Rough figures, taken from calculations and perturbed at random

compound & symmetry & system & theory & remark & result \\
\hline
LaAlO3 & R-3c & Pt_int in charge state 0, rhombohedral & approximate r2SCAN & - & migration barrier (in all three dimensions) 0.88 eV \\
GaP & F-43m & interstitial beryllium diffusion, zinc-blende, charge +2 & approximate HSE06 & - & migration barrier (in all three dimensions) 0.64 eV \\
ZnS & F-43m & interstitial Mg diffusion, zinc-blende, charge +2 & approximate HSE06 & - & migration enthalpy (in all three dimensions) 0.78 eV \\
bulk 2H-MoS2 & - & 0 state of interstitial O atoms & approximate r2SCAN & - & migration barrier (within the (0 0 1) plane) 1.79 eV \\
HfO2 & Pca21 & In migration by the vacancy mechanism, polar orthorhombic, on Hf's site, paired with a vacancy of Hf, charge -5 & approximate HSE06 & The guest and the vacancy have formal charges of one sign, so they may repel, and be kept together only by the definition; The r2SCAN search in 96 sites also met a path whose top is at only about 2.2 eV & migration energy (within the (0 1 0) plane) 2.81 eV \\
MgO & Fm-3m & -2 state of the Zn_Mg–V_Mg complex, rock-salt & approximate r2SCAN & 1 of the search's elastic bands or relaxations gave no result, which could hide a lower path & rate-limiting migration barrier (in all three dimensions) 1.93 eV \\
GeO2 & P3121 & N migration by the vacancy mechanism, α-quartz, on O's site, paired with a vacancy of O, charge -1 & approximate HSE06 & At the highest saddle the closed shell isn't the lowest electronic state & kinetic barrier to long-range diffusion (in all three dimensions) 3.77 eV \\
TiO2 & I41/amd & O-site C with an adjacent O vacancy in charge state 0, anatase & approximate r2SCAN & - & long-range migration barrier (along [0 1 0]) 1.47 eV \\
zincblende AsGa & F4̄3m, #216 & interstitial vanadium diffusion, 2+ charge state, unpaired electrons: 3 & approximate DFT (r2SCAN) & - & migration barrier for 3D diffusion 1.68 eV \\
C & Fd-3m & migration of interstitial hydrogen, diamond-cubic, charge +1 & approximate r2SCAN & - & kinetic barrier to long-range diffusion (in all three dimensions) 0.15 eV \\
SiC & - & Bi substituting Si and migrating via a Si vacancy carrying total charge -1, 3C, unpaired electrons: 2 & approximate HSE06 & The final single points moved r2SCAN's barrier by +0.19 eV, so it depends on the k-points, or on which electronic state a run finds; At the lowest form or the saddle a carrier is only weakly bound, and spreads over much of the supercell; In HSE06 the form with 0 unpaired electrons is 0.09 eV lower, and its own barrier is 4.93 eV & migration enthalpy (in all three dimensions) 4.14 eV \\
Al & Fm-3m & substitutional Re on the Al sublattice diffusing with a Al vacancy, fcc & approximate r2SCAN & The lowest form has the vacancy as far from the guest as the definition allows, so they may repel, and be kept together only by the definition & migration barrier (in all three dimensions) 3.41 eV \\